Rough figures, taken from calculations and perturbed at random

With approximate HSE, we obtain for the complex formed by magnesium incorporated on the silicon sublattice and aluminum incorporated on the silicon sublattice in 4H-SiC (remark: at or just beyond a band edge in HSE06) an E(+/0) - E<sub>VBM</sub> of 0.11 eV. With approximate HSE, we obtain for the complex formed by silicon incorporated on the yttrium sublattice and hafnium incorporated on the yttrium sublattice in cubic Y<sub>2</sub>O<sub>3</sub> (Ia-3, cubic) an E(2+/0) - E<sub>VBM</sub> of 4.08 eV. Calculations on Al on Ga's site next to Mn on Ga's site in wurtzite GaN (P63mc) with approximate HSE yield an E(0/-) - E<sub>VBM</sub> of 1.9 eV. With approximate HSE, we obtain for the complex formed by magnesium incorporated on the silicon sublattice and aluminum incorporated on the silicon sublattice in alpha-quartz SiO<sub>2</sub> (P3<sub>2</sub>21, trigonal) an E(-/2-) - E<sub>VBM</sub> of 3.82 eV. With approximate HSE, we obtain for the complex formed by a vacancy on the oxygen sublattice and a vacancy on the lanthanum sublattice in hexagonal La<sub>2</sub>O<sub>3</sub> (P-3m1, trigonal) (remark: v_La–v_O(-5) may not be converged) an E(3-/5-) - E<sub>VBM</sub> of 5.37 eV. With approximate HSE, we obtain for the complex formed by a substitutional tellurium impurity and a substitutional gold impurity in Si an E(0/-) - E<sub>VBM</sub> of 0.89 eV. Calculations on the complex formed by scandium incorporated on the hafnium sublattice and fluorine incorporated on the oxygen sublattice in m-HfO<sub>2</sub> with approximate HSE (remark: at or just beyond a band edge in HSE06) yield an E(-/2-) - E<sub>VBM</sub> of 5.98 eV. With approximate HSE, we obtain for the complex formed by the nitrogen self-interstitial and gallium incorporated on the aluminum sublattice in AlN an E(0/-) - E<sub>VBM</sub> of 2.48 eV. Calculations on the complex formed by fluorine incorporated on the oxygen sublattice and aluminum incorporated on the silicon sublattice in zircon-type HfSiO<sub>4</sub> with approximate HSE (remark: Al_Si–F_O(-2) has rearranged away from the named sites; the host may rearrange around Al_Si–F_O(-2)) yield an E(0/2-) - E<sub>VBM</sub> of 6.03 eV. Calculations on the complex formed by silicon incorporated on the hafnium sublattice and aluminum incorporated on the hafnium sublattice in HfZrO<sub>4</sub> (Pc, monoclinic) (chemically ordered alloy) with approximate HSE yield an E(0/-) - E<sub>VBM</sub> of 0.93 eV. With approximate HSE, we obtain for F on O's site next to Zr on Sc's site in cubic Sc2O3 (Ia-3) an E(+/0) - E<sub>VBM</sub> of 4.23 eV. With approximate HSE, we obtain for the complex formed by a vacancy on the aluminum sublattice and hafnium incorporated on the aluminum sublattice in theta-Al<sub>2</sub>O<sub>3</sub> an E(-/2-) - E<sub>VBM</sub> of 2.18 eV.